Learned estimates of DFT results (not first-principles results)

ML-DFT-r2SCAN run on AuSbN2 (R-3m) finished: B/G ratio = 2.84
ML-r²SCAN with HSE06 band edges run on ZnSi4O9 (P-6c2), Si_i defect, at the chemical potential limit most favorable to the defect (remark: further charges may be stable) finished: formation energy at the VBM for charge state +2 = -1.64 eV
ML-DFT-r2SCAN run on CrIrAl5 (P4/mmm) finished: spectral reflectance R(λ) at 550 nm = 52.7 %
ML-r²SCAN shifted to the HSE06 gap run on Li4AgF5 (R-3m) finished: long-wavelength refractive index = 1.548
ML-r²SCAN+rVV10 run on Ga2Ta3N (P4132) finished: colour parameter L* = 77.2
ML-r²SCAN shifted to the HSE06 gap run on C28H22N4O2 (P-1) finished: direct contribution to the absorption coefficient at 589 nm = 0.0 per μm
ML-r²SCAN with spin–orbit coupling run on Cs3LaAs2O8 (P-3m1) finished: conduction band spin-splitting energy = 0.0 meV
ML-DFT-r2SCAN run on Mg5ZrZn4 (P4/mmm) finished: E_form (SOC) = -0.10 eV per atom
ML-r²SCAN+rVV10 shifted to the HSE06 gap run on Rb2Si2S5 (C2/c) finished: optical anisotropy Δn in the long-wavelength limit = 0.047
ML-DFT-r2SCAN run on Ca2GdRuO6 (P21/c) finished: vibrational Helmholtz free energy at 298 K = 29 meV atom⁻¹
ML-DFT-r2SCAN run on AuSc3N2 (P63/mmc) finished: B/G ratio = 1.92
ML-r²SCAN+rVV10 run on Sn3CO3 (C2/m) finished: ρ = 5.81 g/cm^3